Estimates for ideal, clean interfaces

formula & theory & ideal work of separation [J/m2] \\
\hline
Fm-3m Rh(111) on P63/mmc Ti2AlC(0001) & ML-estimated r2SCAN+rVV10 & 6.05 \\